Q: What does ML-r²SCAN give for Ge3O4(AsO4) [P-4, tetragonal] (remark: without LO-TO splitting)?
A: The maximum zone-center phonon frequency (no LO-TO splitting) is 970 1/cm.

Q: What does ML-r²SCAN give for LaRhSb [I41md, tetragonal] (remark: without LO-TO splitting)?
A: The maximum zone-center phonon frequency (no LO-TO splitting) is 202 1/cm.